Machine-learning estimates, not calculations

With ML-predicted HSE06, we obtain for the Nb-on-Hf substitution and substitutional In on the Hf site side by side in monoclinic HfO2 (remark: shallow levels aren't counted) a -1/-2 level, VBM-referenced of 4.74 eV. With ML-HSE06, we obtain for the B-on-Si substitution paired with Y on the Si sublattice at nearest-neighbour distance in sinoite (Si2N2O) (remark: shallow levels aren't counted) an energy of the 0/-1 transition above the valence band top of 1.44 eV. With ML-predicted HSE06, we obtain for indium on the gallium site paired with interstitial nickel in zinc-blende GaP a binding energy of the neutral pair of 0.1 eV. Calculations on Ga in interstitial configuration carrying total charge +3 in fluorite CaF2 with ML-predicted HSE06 yield a migration barrier of 1.9 eV. With surrogate HSE06, we obtain for aluminum on the molybdenum site paired with niobium substituting for molybdenum in 2H-MoS2 (remark: shallow levels aren't counted) a transition level for -2/-3 relative to the VBM of 0.94 eV. Calculations on a complex of Li replacing a Hf atom and Li on the Zr site in HfZrO4 (Pc) (an ordered alloy) with ML-predicted HSE06 (remark: shallow levels aren't counted) yield a position of the -1/-2 level above the VBM of 1.38 eV. Calculations on Ga on C's site next to Se on Si's site in 4H-SiC with surrogate HSE06 yield a fixed-charge binding energy for Ga_C(-1) + Se_Si(0) → Ga_C–Se_Si(-1) of 1 eV. With estimated HSE06, we obtain for the Sn_Cu substitutional defect and Si at a site normally held by O on neighbouring sites in cuprite (Cu2O) a complex binding energy with E_F at the conduction band's bottom of 0.44 eV. With ML-predicted HSE06, we obtain for a nearest-neighbor pair of a Li atom at an interstitial site and interstitial C in diamond cubic Si (Fd-3m) a Fermi-level-dependent binding energy at the valence band's top of 0.38 eV. Calculations on the Al_Ga-Cu_Ga complex in hexagonal GaN with surrogate HSE06 yield a fixed-charge binding energy (q = -2) of 0.02 eV. With ML-estimated HSE06, we obtain for S substituting for O and substitutional Re on the In site on neighbouring sites in bixbyite In2O3 (Ia-3) a binding energy for Re_In(+1) + S_O(0) → Re_In–S_O(+1) of 0.33 eV. With surrogate HSE06, we obtain for the Na_i defect next to an extra C atom between lattice sites in corundum (Al2O3) a fixed-charge binding energy for C_i(0) + Na_i(+1) → C_i–Na_i(+1) of 0.53 eV. With ML-r2SCAN, we obtain for Si hopping via vacancies in ZnO (P63mc) (wurtzite, on Zn's site, paired with a vacancy of Zn, charge -2) a migration barrier of 2.05 eV. Calculations on a Zr_Ga substitution paired with an indium vacancy in CuAu-I ordered InGaAs2 (an ordered alloy) with surrogate HSE06 yield a charge-neutral pair binding energy of 1.08 eV. Calculations on a complex of hafnium substituting for gallium and a gallium vacancy in zinc-blende GaAs with estimated HSE06 (remark: shallow levels aren't counted) yield a 0/-1 level below the conduction band minimum of 1.14 eV. Calculations on substitutional I on the O site directly beside C at a site normally held by Ti in rutile TiO2 (P42/mnm) with ML-predicted HSE06 (remark: shallow levels aren't counted) yield a +5/+3 transition level relative to the CBM (downward) of 2.9 eV. Calculations on the C-on-Zn substitution in the first coordination shell of an extra O atom between lattice sites in zinc-blende ZnTe with ML-estimated HSE06 (remark: shallow levels aren't counted) yield a 0/-2 charge-state transition energy above the VBM of 1.89 eV. With ML-DFT-HSE06, we obtain for cobalt in an interstitial position paired with vanadium in an interstitial position in zincblende SZn (F4̄3m) (remark: shallow levels aren't counted) a transition level above valence band (+1/0) of 2.64 eV. With ML-HSE06, we obtain for the Ca_Ce-Re_Ce pair in fluorite CeO2 a defect-pair binding energy for Ca_Ce(-2) + Re_Ce(+1) → Ca_Ce–Re_Ce(-1) of 0.55 eV. With ML-HSE06, we obtain for interstitial Zn in the 0 charge state in Si3N4 (β-phase) a long-range migration barrier of 0.13 eV. Calculations on migration of interstitial Ga in SiO2 (P3221) (α-quartz, charge +3) with ML-estimated r2SCAN yield a migration energy of 0.19 eV. With ML-estimated HSE06, we obtain for the nearest-neighbour configuration of the C_i defect and O substituting for C in diamond a binding energy (positive if they attract) (between neutral defects) of 5.34 eV. Calculations on the +2 state of Cu on interstitial sites in BN (zinc-blende) with surrogate r2SCAN yield a kinetic barrier to long-range diffusion of 1.37 eV. With estimated HSE06, we obtain for the Sr_In substitutional defect adjacent to the Sr_In substitutional defect in zinc-blende InP a charge-conserving binding energy for Sr_In(-1) + Sr_In(+1) → Sr_In–Sr_In(0) of 0.47 eV. Calculations on Li on Ge's site next to N on O's site in alpha-quartz GeO2 (P3121) with surrogate HSE06 (remark: shallow levels aren't counted) yield a transition level above valence band (-2/-3) of 4.67 eV. Calculations on the +3 state of Sc(i) in HfSiO4 (I41/amd) (zircon-type) with ML-predicted r2SCAN yield a migration barrier of 0.73 eV. With ML-estimated HSE06, we obtain for substitutional lutetium on the magnesium sublattice paired with a Zr_Mg substitution in MgO (Fm-3m) (remark: shallow levels aren't counted) a thermodynamic +2/+1 level above the valence band of 4.88 eV. With ML-estimated HSE06, we obtain for Na on Cd's site next to interstitial Mn in zinc-blende CdTe (remark: shallow levels aren't counted) a thermodynamic charge transition level (+1/0) from the valence band of 0.72 eV. Calculations on a nearest-neighbor pair of an O_i interstitial and substitutional silicon on the tungsten sublattice in bulk 2H-WSe2 with ML-predicted HSE06 yield a defect-pair binding energy for Si_W(-2) + O_i(0) → Si_W–O_i(-2) of 0.44 eV. With surrogate hybrid DFT (HSE06), we obtain for a vanadium interstitial defect next to a Cr interstitial defect in wurtzite beryllium oxide (P63mc) an association energy (Cr_i• + vanadium_i•• ⇌ (Cr_i-vanadium_i)•••, positive if bound) of -0.58 eV. With ML-predicted r2SCAN, we obtain for Mn migration by the interstitial mechanism in Ge (Fd-3m) (diamond-cubic, charge +3) a long-range migration barrier of 0.65 eV. Calculations on Ba in place of one Zr atom next to Se at an O site in monoclinic ZrO2 (P21/c) with ML-predicted HSE06 yield a binding energy of the -2 complex of 0.55 eV.